# Surrogate-model predictions for materials that may not exist

Calculations on SrMo$_{2}$O$_{6}$ (space group Pnma) with ML-HSE06 yield a predicted band gap of 0.15 eV.
With ML-HSE06, we obtain for Sr$_{9}$Ca$_{27}$Si$_{3}$Ge$_{9}$N$_{8}$ (space group Pmm2) a predicted band gap of 0.20 eV.
Calculations on Sr$_{2}$ZnNiO$_{6}$ (space group R$\bar{3}$) with ML-HSE06 yield a predicted band gap of 0.25 eV.
With ML-HSE06, we obtain for Mg$_{2}$SnPBr$_{3}$ (space group P$\bar{3}$m1) a predicted band gap of 1.11 eV.